Approximate values: calculated results with some random noise added.

As for the Ca<sub>Zr</sub>–Ge<sub>Zr</sub> complex in monoclinic zirconium(IV) oxide, the E<sub>bind</sub> (positive = bound) for E<sub>F</sub> at midgap with approximate DFT-HSE06 comes out at 0.5 eV.
In the approximate DFT-HSE06 description of the Mg<sub>C</sub>–Sn<sub>C</sub> complex in cubic diamond (carbon), the E<sub>bind</sub> (positive = bound) for neutral defects is 5.70 eV.
For the E<sub>bind</sub> (positive = bound) for (V<sub>Zn</sub>-V<sub>Zn</sub>)′′′′ from V<sub>Zn</sub>′′ + V<sub>Zn</sub>′′ of the V<sub>Zn</sub>–V<sub>Zn</sub> complex in zinc-blende ZnS (F-43m) (remark: v_Zn–v_Zn(-4) is lower with its parts further apart; v_Zn–v_Zn(-4) may not be converged; v_Zn–v_Zn can rearrange into a lower defect), approximate DFT-r2SCAN yields -2.0 eV.
For interstitial Br (Br<sub>i</sub>) diffusion in monoclinic hafnium(IV) oxide (P2<sub>1</sub>/c, charge state +1), the upper limit on E<sub>mig</sub> for 3D diffusion at the approximate DFT-r2SCAN level of theory is about 2.0 eV.
Approximate DFT-HSE06 energy to transfer the dopant from the InP interior to the interface for interfacial B occupying Al or In lattice sites in the In<sub>0.5</sub>Al<sub>0.5</sub>As/InP(001) heterostructure (1.43×10¹⁴ cm⁻²): 0.0 eV.
The approximate HSE06 + SOC VBO (Hg<sub>0.5</sub>Zn<sub>0.5</sub>Se − Cd<sub>0.125</sub>Mg<sub>0.875</sub>S<sub>0.5</sub>Se<sub>0.5</sub>) for the Hg<sub>x</sub>Zn<sub>1−x</sub>Se (x = 0.5)/Cd<sub>0.125</sub>Mg<sub>0.875</sub>S<sub>0.5</sub>Se<sub>0.5</sub> interface, coherently strained to (110)-oriented InP is about 1.1 eV.
Turning to the V<sub>P</sub>–H<sub>i</sub> complex in zinc-blende gallium monophosphide (F-43m) (remark: v_P–H_i can rearrange into a lower defect; v_P can rearrange into a lower defect), the approximate DFT-HSE06 E<sub>bind</sub> (positive = bound) for neutral defects amounts to about 2.7 eV.
This section concerns interstitial Sb (Sb<sub>i</sub>) diffusion in bixbyite yttrium sesquioxide (Ia-3, charge state -1), whose E<sub>mig</sub> for 3D diffusion in approximate DFT-r2SCAN is 2.2 eV.
Note on the O<sub>N</sub>–O<sub>N</sub> complex in β-trisilicon tetranitride (P6<sub>3</sub>/m): charge-state transition level (2+/0) under the CBM with approximate DFT-HSE06 is about 2.45 eV.
The value we adopt for the approximate HSE06 + SOC VBO (GaAs − Al<sub>0.375</sub>Ga<sub>0.625</sub>As<sub>0.5</sub>P<sub>0.5</sub>) of the GaAs/Al<sub>0.375</sub>Ga<sub>0.625</sub>As<sub>0.5</sub>P<sub>0.5</sub> interface, coherently strained to (001)-oriented GaAs is about 0.3 eV.
The approximate DFT-HSE06 E<sub>bind</sub> (positive = bound) for neutral defects for Na on Sn's site next to Y on Sn's site in alpha-SnO (P4/nmm) is 0.7 eV.
Applied to Hf on La's site next to a vacancy of O in hexagonal La2O3 (P-3m1), approximate DFT-HSE06 gives the metastable charge-state transition level (0/-) under the CBM as about 0.3 eV.
Here the E<sub>bind</sub> (positive = bound) for neutral defects for the Al<sub>Si</sub>–H<sub>i</sub> complex in β-trisilicon tetranitride (P6<sub>3</sub>/m) is given by approximate DFT-HSE06 as 4.2 eV.
